A fitted model's guesses for possibly hypothetical materials (not calculations).

Calculations on Zn2SiTe4 (Pnma, orthorhombic) with ML-r2SCAN+rVV10 yield an average electron effective mass of 0.51 m_e.
With ML-r2SCAN+rVV10, we obtain for C12H9ClBr2O (P-1, triclinic) an average electron effective mass of 5.5 m_e.
Calculations on YScTe3 (Cc) with ML-r2SCAN+rVV10 yield an average electron effective mass of 0.71 m_e.
Calculations on Sc3As4RhO16 (P-1) with ML-DFT (r2SCAN) yield an average electron effective mass of 3.2 m_e.
Calculations on AgMg2AlTe4 (I-42m, tetragonal) with ML-r2SCAN, without spin-orbit coupling, over all directions yield an average electron effective mass of 0.199 m_e.
With ML-r2SCAN+rVV10, we obtain for Al(PO3NH3)(SO4) (P3) an average electron effective mass of 0.57 m_e.
With ML-r2SCAN+U+rVV10, we obtain for Cd3GeBr4Cl4 (P-6c2, hexagonal) an average electron effective mass of 0.53 m_e.
With ML-r2SCAN+rVV10, we obtain for ordered FrBr0.5Cl0.5 (R-3m, rhombohedral) an average electron effective mass of 0.36 m_e.